Surrogate-model predictions

| Crystal | Symmetry | System | Method | Remark | Result |
|---|---|---|---|---|---|
| InGaZnO4 | P2/m | Mn on Ga's site next to Sn on Ga's site, an ordered alloy | ML-predicted HSE06 | shallow levels aren't counted | charge-state transition level (+2/+3) under the CBM 2.94 eV |
| HfO2 | Pca21 | vacancy of O next to interstitial Cr | surrogate HSE06 | shallow levels aren't counted | charge-state transition level (-1/0) under the CBM 1.13 eV |